A fitted model's guesses for known or invented materials

Calculations on a neutral O vacancy in CuTiO (Ibam) (O-rich) with ML-r²SCAN yield an E<sub>form</sub> of 5.56 eV.
Calculations on LaAlBa<sub>2</sub> (P2<sub>1</sub>) with ML-rev-vdW-DF2 yield a predicted E<sub>gap</sub> of 0.00 eV.
Calculations on SrZr(BO3)2 (R-3) with ML-HSE yield an electronic dielectric constant of 3.05.
With ML-r2SCAN+rVV10, we obtain for a (110)-oriented BaPdIn surface (I-43m) a surface formation energy of 0.70 J m⁻².